# Predictions of a model fitted to DFT for possibly hypothetical materials

triclinic Sr4EuScAlFeO10 in P-1, triclinic | ML-r2SCAN meta-GGA (remark: without LO-TO splitting) | ω_max(Γ): 733 cm-1
orthorhombic gallium aluminum phosphide (GaAl3P4) in Pma2, orthorhombic | ML-r2SCAN and r2SCAN+rVV10 | static k value: 10.0
tetragonal cadmium protactinium neptunium oxide (CdPa2NpO8) in I-4m2, tetragonal | ML-r2SCAN meta-GGA | hole mass: 11.8 m₀
InMoO4(O2) in Imm2 | ML-r2SCAN meta-GGA (remark: without LO-TO splitting) | ω_max(Γ): 1071 cm-1
bilayer Ta2O5 | ML-r2SCAN+rVV10 (remark: this method failed a lab check) | interlayer separation energy: 0.434 J/m²
monoclinic Cu2O(SeO4) in C2/m, monoclinic, (10-1)-oriented surface | ML-r2SCAN+U | ionization energy: 7.50 eV
rhombohedral cadmium(II) selenide (CdSe) in R3m, rhombohedral | ML-r2SCAN meta-GGA | estimated VBM–CBM gap: 1.10 eV
SrSiSe glass (atomic ratio Sr:Si:Se = 23:20:57) | ML-r2SCAN meta-GGA (remark: a learned potential made the glass) | dielectric constant κ (static): 10.5
Fe(110) on a Ti-terminated 211 MAX-structured Ti2AlC(0001) substrate | ML-r2SCAN+rVV10 (remark: this method failed a lab check) | work of separation (WoS): 4.91 J/m²
CaAgBiSe3 in P-42m | ML-r2SCAN and r2SCAN+rVV10 | static k value: 45.0
tetragonal chromium boride (Cr5B3) in I4/mcm, tetragonal, Cr vacancy migration, path: the easiest | ML-r2SCAN on a learned potential's paths | activation barrier for hopping: 2.43 eV
Cs2VF4 in P4/mmm | ML-HSE06 hybrid DFT | estimated VBM–CBM gap: 3.39 eV
orthorhombic barium yttrium gallium sulfide (Ba2YGaS5) in Cmc21, orthorhombic | ML-r2SCAN+rVV10 (remark: without LO-TO splitting) | ω_max(Γ): 384 cm-1
amorphous Zr52Nb39La9 | ML-r2SCAN meta-GGA (remark: a learned potential made the glass; the modulus is about 15% above a fully relaxed glass's) | tensile modulus: 60 GPa
cubic RuIrGaAl intermetallic in F-43m, cubic | ML-r2SCAN meta-GGA | formation enthalpy: -0.73 eV/atom
CaCoSi2 in R-3m, (0001) surface | ML-r2SCAN meta-GGA | E_surf: 1.23 J/m²
Hf3ZnV in Cmcm | ML-HSE06 hybrid DFT | estimated VBM–CBM gap: 0.00 eV
Fm-3m Th(111) covered by Fm-3m LaTe(100) | ML-r2SCAN+rVV10 (remark: this method failed a lab check) | work of interfacial separation: 1.38 J/m²
hexagonal gallium(II) selenide (GaSe) in P63/mmc, hexagonal, As dopant on a Se site (As_Se) | ML-r2SCAN+rVV10 with HSE06 band edges (remark: further charges may be stable) | trap level Et − Ev (0/1-): 0.12 eV
Ge0.59375Si0.40625/ZnTe0.3125Se0.6875 heterostructure on GaAs(110) | ML-HSE06 + spin-orbit coupling (remark: this method failed a lab check) | VBO (Si0.40625Ge0.59375 − ZnSe0.6875Te0.3125): 0.74 eV
hexagonal silver copper gallium oxide (AgCuGa2O4) in P-6m2, hexagonal, (0001)-oriented surface, from the bulk band edges | ML-r2SCAN meta-GGA | ionization energy: 3.63 eV
triclinic Na31Te2H21Au8 in P-1, triclinic | ML-r2SCAN+rVV10 | formation enthalpy: -0.35 eV/atom
rhombohedral copper gold sulfide (CuAu31S16) in R-3m, rhombohedral, (10-17)-oriented surface | ML-r2SCAN+rVV10 | E_surf: 0.64 J/m²
KTa0.75Nb0.25O3/SrHfO3 on PbTiO3(001) | an ML model of a dielectric-dependent hybrid + spin-orbit coupling (remark: this method failed a lab check) | CBO (SrHfO3 − KTa0.75Nb0.25O3): 2.68 eV